Approximate values from a learned model for known or invented materials

Within ML-DFT-r2SCAN, the (1-10) facet of BiAl15Ag16Se8S24 (No. 1) is found to have a surface energy of 0.48 J/m².
monolayer GaSe on Nb(100) was studied in ML-r2SCAN+rVV10 with HSE06 band edges (remark: this method failed a lab check), where its electron barrier equals 1.73 eV.
Within ML-r2SCAN+rVV10, a two-layer ZrTeS4 slab (remark: this method failed a lab check) is found to have a work of separation of 0.254 J/m².
Within ML-r2SCAN+rVV10 with HSE06 band edges, monolayer MoSSe (S side down) on Sb(0001) (remark: this method failed a lab check) is found to have an electron barrier of 0.13 eV.
Within ML-r2SCAN+rVV10, amorphous Se55Sc29Te16 (remark: a learned potential made the glass) is found to have a Young's modulus of 35.5 GPa.
A neutral S vacancy in beryllium zinc cadmium sulfide (Be8Zn4Cd3S15) (No. 160) (S-rich regime) was studied in ML-r2SCAN+rVV10, where its formation energy equals 2.25 eV.
Within ML-DFT-r2SCAN, tribarium diarsenate (No. 166) (remark: without LO-TO splitting) is found to have a highest zone-center phonon frequency of 845 cm⁻¹.
the interface of β-Al0.75In0.5Ga0.75O3 with β-AlGaO3, strained to β-Ga2O3 (−201) was studied in an ML model of a dielectric-dependent hybrid + SOC (remark: this method failed a lab check), where its electron barrier from the first layer into the second equals 0.63 eV.
The (100) facet of iron hafnium niobium oxide (FeHfNbO6) (No. 102) was studied in ML-r2SCAN+U, where its ionization potential equals 7.72 eV.
Within ML-r2SCAN+rVV10, Ag7Ge4Rh8 (No. 115) is found to have a plasma frequency of 3.67 eV.
CuAlP2Te6 (R3) was studied in ML-r2SCAN+rVV10 (remark: without LO-TO splitting), where its highest zone-center phonon frequency equals 399 cm⁻¹.
Within ML-DFT-PBEsol, the (113) facet of scandium gold silicide (ScAu5Si) (No. 123) is found to have a surface energy of 1.13 J/m².
PtCuGa4 intermetallic (No. 123) was studied in ML-DFT-r2SCAN, where its formation energy equals -0.36 eV per atom.
TiBaGeSi2O9 (No. 40) was studied in ML-r2SCANh (remark: without LO-TO splitting), where its highest zone-center phonon frequency equals 1083 cm⁻¹.
The (11-1) facet of Zr2Ti3Ni4 intermetallic (No. 12) was studied in ML-DFT-r2SCAN, where its work function equals 3.62 eV.
ditantalum silicide (No. 140) was studied in ML-DFT-r2SCAN, where its resistivity at 300 K equals 37.5 μΩ cm.
crystalline MoWC2 on amorphous Al2O3 with 7 O/nm² between them was studied in ML-DFT-r2SCAN (remark: a learned potential made the glass; this method failed a lab check), where its effective work function equals 4.92 eV.
amorphous Te86Hf14 was studied in ML-r2SCAN with HSE06's shift (remark: a learned potential made the glass; this method failed a lab check), where its predicted Tauc gap equals 0.73 eV.
Within ML-DFT (LDA), the (0001) facet of Zr3Ge2Pd10 (No. 187) is found to have a surface energy of 1.72 J/m².
the interface of β-AlInxGa1−xO3 (x = 0.25) with β-Al1.25In0.25Ga0.5O3, strained to β-Al1.5In0.25Ga0.25O3 (010) was studied in an ML model of a dielectric-dependent hybrid + SOC (remark: this method failed a lab check), where its electron barrier from the first layer into the second equals 0.13 eV.
Within ML-r2SCAN+rVV10 with HSE06 band edges, cubic aluminum phosphide (110)/tetragonal strontium hydride bromide (001) is found to have a valence offset (film less substrate) of 0.79 eV.
Within ML-r2SCAN+rVV10, Cd4Zn2P2S11 (No. 156) (remark: without LO-TO splitting) is found to have a highest zone-center phonon frequency of 598 cm⁻¹.
Within ML-r2SCAN with HSE06's shift, amorphous Lu2O3-doped SnO2 (12.4 mol% Lu2O3) (remark: a learned potential made the glass; this method failed a lab check) is found to have a predicted Tauc gap of 2.63 eV.
Within ML-r2SCAN+rVV10, sodium yttrium sulfide (No. 166) is found to have a predicted band gap of 2.65 eV.
Within ML-r2SCAN+rVV10, the (112) facet of strontium magnesium iodide (SrMgI4) (No. 88) is found to have an ionization potential of 6.61 eV.
Within ML-r2SCAN+U, strontium manganese oxide (SrMn2O3) (No. 8) is found to have a predicted band gap of 1.74 eV.
Within ML-r2SCAN with HSE06's shift, amorphous HfO2-Al2O3-Lu2O3-SiO2 (molar ratio 64.2:17:8.8:10.1) (remark: a learned potential made the glass; this method failed a lab check) is found to have a predicted Tauc gap of 5.69 eV.
Within ML-DFT-r2SCAN, barium lead aluminum oxide (Ba7PbAl16O32) (No. 143) is found to have a hole mass of 10.4 m_e.
Within ML-DFT-r2SCAN, the (001) facet of iron silicide (Fe2Si3) (No. 60) is found to have an ionization potential of 4.80 eV.
Within ML-DFT-r2SCAN, YIr2Ag5 (Immm) is found to have a predicted band gap of 0.00 eV.
osmium iridium boride (Os2IrB6) (No. 59) was studied in ML-DFT-r2SCAN (remark: without LO-TO splitting), where its highest zone-center phonon frequency equals 823 cm⁻¹.
The (10-10) facet of potassium yttrium magnesium selenide (KYMg2Se4) (No. 156) (from the bulk band edges) was studied in ML-r2SCAN+rVV10, where its ionization potential equals 5.19 eV.